# Output of a DFT surrogate for known or invented materials

* GaP/Al0.3125Ga0.6875As0.1875P0.8125 on InP(001): ML-HSE06+SOC (remark: this method failed a lab check) conduction band offset of Al0.3125Ga0.6875As0.1875P0.8125 with respect to GaP 0.09 eV
* interface of InAsP (75% P) with InGaSb (56.25% In) on a (001) In0.125Ga0.875Sb substrate: ML-HSE06+SOC (remark: this method failed a lab check) conduction band offset of In0.5625Ga0.4375Sb with respect to InAs0.25P0.75 0.41 eV
* In0.3125Al0.6875Sb/Hg0.6875Mg0.3125Te on CdTe(001): ML-HSE06+SOC (remark: this method failed a lab check) conduction band offset of Hg0.6875Mg0.3125Te with respect to In0.3125Al0.6875Sb -0.84 eV
* interface of InGaAs (12.5% In) with AlGaAs (87.5% Al) on a (001) GaP substrate: ML-HSE06+SOC (remark: this method failed a lab check) conduction band offset of Al0.875Ga0.125As with respect to In0.125Ga0.875As -0.20 eV
* In0.8125Al0.1875As/AlAs0.3125Sb0.6875 on In0.125Al0.875Sb(001): ML-HSE06+SOC (remark: this method failed a lab check) conduction band offset of AlAs0.3125Sb0.6875 with respect to In0.8125Al0.1875As 0.93 eV
* interface of InGaAs (87.5% In) with InAlP (12.5% In) on a (001) GaAs substrate: ML-HSE06+SOC (remark: this method failed a lab check) conduction band offset of In0.125Al0.875P with respect to In0.875Ga0.125As 0.45 eV
* In0.1875Al0.8125As/In0.625Ga0.375P on GaAs(001): ML-HSE06+SOC (remark: this method failed a lab check) conduction band offset of In0.625Ga0.375P with respect to In0.1875Al0.8125As -0.16 eV
* interface of Hg0.25Mg0.75S0.375Se0.3125Te0.3125 with Al0.6875Ga0.3125P0.25Sb0.75 on a (001) InP substrate: ML-HSE06+SOC (remark: this method failed a lab check) conduction band offset of Al0.6875Ga0.3125P0.25Sb0.75 with respect to Hg0.25Mg0.75S0.375Se0.3125Te0.3125 0.63 eV
* interface of In0.875Ga0.125As0.8125P0.1875 with In0.375Al0.625As0.625Sb0.375 on a (001) GaAs substrate: ML-HSE06+SOC (remark: this method failed a lab check) conduction band offset of In0.375Al0.625As0.625Sb0.375 with respect to In0.875Ga0.125As0.8125P0.1875 0.69 eV
* interface of InGaP (87.5% In) with Al0.25Ga0.75As0.5Sb0.5 on a (001) GaSb substrate: ML-HSE06+SOC (remark: this method failed a lab check) conduction band offset of Al0.25Ga0.75As0.5Sb0.5 with respect to In0.875Ga0.125P 0.25 eV
* interface of Si with SiGe (12.5% Ge) on a (001) Si0.875Sn0.125 substrate: ML-HSE06+SOC (remark: this method failed a lab check) conduction band offset of Si0.875Ge0.125 with respect to Si 0.09 eV
* interface of In0.1875Al0.75Ga0.0625N with InAlN (6.25% In) on a (0001) GaN substrate: ML-HSE06+SOC (remark: this method failed a lab check) conduction band offset of In0.0625Al0.9375N with respect to In0.1875Al0.75Ga0.0625N 0.73 eV
* interface of GaAsSb (68.75% Sb) with InGaP (12.5% In) on a (001) GaSb substrate: ML-HSE06+SOC (remark: this method failed a lab check) conduction band offset of In0.125Ga0.875P with respect to GaAs0.3125Sb0.6875 -0.14 eV
* interface of CdTe with CdSTe (81.25% Te) on a (001) CdTe substrate: ML-HSE06+SOC (remark: this method failed a lab check) conduction band offset of CdS0.1875Te0.8125 with respect to CdTe -0.22 eV
* interface of In0.125Al0.1875Ga0.6875Sb with GaAsSb (75% Sb) on a (110) InAs substrate: ML-HSE06+SOC (remark: this method failed a lab check) conduction band offset of GaAs0.25Sb0.75 with respect to In0.125Al0.1875Ga0.6875Sb -0.50 eV
* interface of InGaAs (87.5% In) with InAlAs (37.5% In) on a (001) Ge substrate: ML-HSE06+SOC (remark: this method failed a lab check) conduction band offset of In0.375Al0.625As with respect to In0.875Ga0.125As 0.86 eV
* interface of AlAs with Zn0.8125Mg0.1875S0.75Te0.25 on a (001) GaP substrate: ML-HSE06+SOC (remark: this method failed a lab check) conduction band offset of Zn0.8125Mg0.1875S0.75Te0.25 with respect to AlAs 0.26 eV
* interface of In0.75Ga0.25As0.9375Sb0.0625 with Cd0.6875Mg0.3125S0.75Te0.25 on a (001) MgSe0.5625S0.4375 substrate: ML-HSE06+SOC (remark: this method failed a lab check) conduction band offset of Cd0.6875Mg0.3125S0.75Te0.25 with respect to In0.75Ga0.25As0.9375Sb0.0625 0.44 eV
* Zn0.4375Cd0.5625Se/Zn0.5Mg0.5Se0.6875Te0.3125 on GaAs0.375Sb0.625(110): ML-HSE06+SOC (remark: this method failed a lab check) conduction band offset of Zn0.5Mg0.5Se0.6875Te0.3125 with respect to Zn0.4375Cd0.5625Se 0.77 eV
* ZnS0.5625Se0.125Te0.3125/In0.5Al0.3125Ga0.1875As0.8125P0.1875 on In0.25Al0.75As(001): ML-HSE06+SOC (remark: this method failed a lab check) conduction band offset of In0.5Al0.3125Ga0.1875As0.8125P0.1875 with respect to ZnS0.5625Se0.125Te0.3125 -0.26 eV
* interface of AlGaP (75% Al) with GaP on a (001) AlAs0.0625P0.9375 substrate: ML-HSE06+SOC (remark: this method failed a lab check) conduction band offset of GaP with respect to Al0.75Ga0.25P 0.37 eV
* interface of AlGaP (75% Al) with InAlAs (31.25% In) on a (001) In0.375Ga0.625P substrate: ML-HSE06+SOC (remark: this method failed a lab check) conduction band offset of In0.3125Al0.6875As with respect to Al0.75Ga0.25P 0.32 eV
* InN/Al0.0625Ga0.9375N on ZnO(10−10): ML-HSE06+SOC (remark: this method failed a lab check) conduction band offset of Al0.0625Ga0.9375N with respect to InN 1.22 eV
* In0.0625Al0.9375As0.4375P0.5625/Hg0.25Zn0.5Mg0.25S on GaAs(001): ML-HSE06+SOC (remark: this method failed a lab check) conduction band offset of Hg0.25Zn0.5Mg0.25S with respect to In0.0625Al0.9375As0.4375P0.5625 -0.34 eV